Learned estimates of DFT results:

* intermetallic NiCo [C2/m, no. 12]: ML-r²SCAN width of hyperbolic range 0.00 eV